Surrogate-model predictions

According to ML-predicted hybrid DFT (HSE06), the Mg_O-P_O complex in periclase (magnesium oxide) has a complex binding energy for neutral pair from neutral constituents (isolated defects minus complex) of 3.1 eV.
According to ML-estimated hybrid DFT (HSE06), As on Ga's site next to interstitial Ga in beta-Ga2O3 in C2/m has a complex binding energy for As_Ga^2+ + Ga_i^3+ ⇌ (As_Ga-Ga_i)^5+ (isolated defects minus complex) of -1.82 eV.
At the ML-estimated DFT (r2SCAN) level, migration of the vanadium interstitial in scandia in Ia-3 (bixbyite, 2+ charge state) shows a migration barrier of 2.09 eV.
At the ML-predicted DFT (r2SCAN) level, migration of the chlorine interstitial in silicon carbide in F-43m (3C, 3+ charge state) shows a migration barrier of 2.59 eV.
According to ML-hybrid DFT (HSE06), the Fe_i-Fe_i complex in hexagonal lanthana in P-3m1 has a complex binding energy for Fe_i^2- + Fe_i^0 ⇌ (Fe_i-Fe_i)^2- (isolated defects minus complex) of 0.65 eV.
At the ML-predicted hybrid DFT (HSE06) level, the Sr_Zn-Zn_i complex in wurtzite zinc oxide shows a complex binding energy for Fermi energy at the valence band edge (isolated defects minus complex) of 0.38 eV.
According to ML-estimated hybrid DFT (HSE06), Ta migration by the interstitial mechanism in GaN in P63mc (wurtzite, charge +5) has a migration barrier of 1.93 eV.
At the surrogate hybrid DFT (HSE06) level, the Hf_Ga-Mg_Zn complex in IGZO in P2/m (alloy with ordered site occupancy) shows a complex binding energy for neutral pair from neutral constituents (isolated defects minus complex) of 0.07 eV.
According to ML-predicted DFT (r2SCAN), migration of the cobalt interstitial in cadmium telluride in F-43m (zinc-blende, 1+ charge state) has a migration barrier of 0.5 eV.
At the ML-predicted hybrid DFT (HSE06) level, P on Ga's site next to Sr on Ga's site in zinc-blende GaP in F-43m (remark: shallow levels aren't counted) shows a (0/-) thermodynamic transition level above the valence band edge of 1.59 eV.
According to surrogate hybrid DFT (HSE06), interstitial Co next to interstitial Mn in monoclinic HfO2 in P21/c has a complex binding energy for Co_i^+ + Mn_i^+ ⇌ (Co_i-Mn_i)^2+ (isolated defects minus complex) of 0.25 eV.
According to surrogate DFT (r2SCAN), Ca migration by the vacancy mechanism in GaSb in F-43m (zinc-blende, on Ga's site, paired with a vacancy of Ga, charge -2) has a migration barrier of 1.96 eV.
According to ML-predicted hybrid DFT (HSE06), In on Si's site next to Zn on Si's site in beta-Si3N4 in P63/m (remark: shallow levels aren't counted) has a (2-/3-) thermodynamic transition level above the valence band edge of 2.38 eV.
At the ML-predicted hybrid DFT (HSE06) level, the B_Al-V_Al complex in cubic aluminum arsenide (remark: shallow levels aren't counted) shows a (+/0) thermodynamic transition level below the conduction band edge of 2.07 eV.
According to surrogate hybrid DFT (HSE06), the Hf_Al-Sb_Al complex in theta-aluminum oxide has a complex binding energy for neutral pair from neutral constituents (isolated defects minus complex) of 0.79 eV.
At the ML-estimated DFT (r2SCAN) level, migration of the manganese interstitial in zirconium dioxide in P42/nmc (tetragonal, neutral charge state) shows a migration barrier of 1.62 eV.
At the ML-estimated hybrid DFT (HSE06) level, the B_In-O_P complex in zinc-blende indium phosphide in F-43m shows a complex binding energy for Fermi energy at the conduction band edge (isolated defects minus complex) of 0.42 eV.
According to ML-predicted hybrid DFT (HSE06), the Se_O-V_O complex in ceria (cerium dioxide) (remark: shallow levels aren't counted) has a (2+/0) thermodynamic transition level above the valence band edge of 3.05 eV.
At the ML-hybrid DFT (HSE06) level, the Be_Si-K_i complex in α-quartz silica in P3221 shows a complex binding energy for Be_Si^0 + K_i^+ ⇌ (Be_Si-K_i)^+ (isolated defects minus complex) of 1.2 eV.
According to surrogate hybrid DFT (HSE06), the Si_O-K_i complex in anatase titanium dioxide in I41/amd (remark: shallow levels aren't counted) has a (+/-) thermodynamic transition level above the valence band edge of 3.12 eV.
According to surrogate DFT (r2SCAN), migration of the indium interstitial in LAO in R-3c (rhombohedral, 1+ charge state) has a migration barrier of 1.12 eV.
According to estimated hybrid DFT (HSE06), the Ag_Ge-H_i complex in diamond-cubic germanium in Fd-3m has a complex binding energy for Ag_Ge^- + H_i^+ ⇌ (Ag_Ge-H_i)^0 (isolated defects minus complex) of 1.06 eV.
At the ML-hybrid DFT (HSE06) level, Cd on Y's site next to F on O's site in cubic Y2O3 in Ia-3 (remark: shallow levels aren't counted) shows a (+/0) thermodynamic transition level above the valence band edge of 0.73 eV.
According to ML-predicted hybrid DFT (HSE06), the La_Sr-Si_Ti complex in antiferrodistortive STO has a complex binding energy for Fermi level at the host's own trapped hole's level (isolated defects minus complex) of -0.14 eV.